Machine-learning estimates, not calculations

With surrogate HSE06, we obtain for substitutional Hf on the Ga site in the first coordination shell of the C_N substitutional defect in wurtzite GaN [P63mc] a binding energy, neutral complex from neutral partners of 2.91 eV. Calculations on Br on N's site next to a vacancy of N in β-Si3N4 with surrogate HSE06 yield a pair binding energy (Br_N(+1) + v_N(-1) → Br_N–v_N(0)) of 2.44 eV. With ML-predicted r2SCAN, we obtain for the Sn_Zn-V_Zn pair with charge 0 in zinc-blende ZnSe a rate-limiting migration barrier of 1.64 eV. Calculations on substitutional S on the Te sublattice diffusing with a Te vacancy [0] in ZnTe [F-43m] (zinc-blende) with ML-HSE06 yield an energy barrier for diffusion (excluding formation) of 2 eV.